Estimates for ideal, clean interfaces

Crystal  Functional  Remark  Work of separation [J/m²]
ThRh₃ (100) (Pm3̄m)/magnesium fluoride (100) (P4₂/mnm) junction  ML-r2SCAN+rVV10  this method failed a lab check: work of separation  0.49
LaCd (111) (Pm3̄m)/NbRh₃ (111) (Pm3̄m) junction  ML-r2SCAN+rVV10  -  3.39
zinc monoantimonide (010) (Pbca)/bismuth indate (010) (Pna2₁) junction  ML-r2SCAN+rVV10  -  0.88
Zr₂InN (0001) (P6₃/mmc)/sodium nitrate (0001) (R3̄c) junction  ML-r2SCAN+rVV10  this method failed a lab check: work of separation  4.1
Pt₂Ge₃ (001) (Pnma)/BaPdS₂ (010) (Cmcm) junction  ML-r2SCAN+rVV10  this method failed a lab check: work of separation  1.19
indium (101) (I4/mmm)/Nb₂Se (001) (C2/m) junction  ML-r2SCAN+rVV10  -  1.02
tin selenide (100) (Pnma)/praseodymium oxyselenide (0001) (P3̄m1) junction  ML-r2SCAN+rVV10  -  0.5
LuMg (110) (Pm3̄m)/tantalum hemicarbide (101̄0) (P3̄m1) junction  ML-r2SCAN+rVV10  -  4.25
copper (111) (Fm3̄m)/InGaSb₂ (001) (P4̄m2) [zincblende (100)] junction  ML-r2SCAN+rVV10  this method failed a lab check: work of separation  1.55
IrGe (001) (Pnma)/Cs₂Se₃ (110) (Cmc2₁) junction  ML-r2SCAN+rVV10  this method failed a lab check: work of separation  0.77
LaPd₃ (111) (Pm3̄m)/ditungsten carbide (101) (Pbcn) junction  ML-r2SCAN+rVV10  -  3.07
Immm V3B4(001) on Pm-3m MgPd(110)  ML-r2SCAN+rVV10  -  2.95